Surrogate-model predictions for possibly hypothetical materials (not calculations):

[ML-r²SCAN+rVV10] Pm-3m PrCd(100) on Pa-3 MgSe2(110) (remark: this method failed a lab check): W_sep = 3.43 J/m^2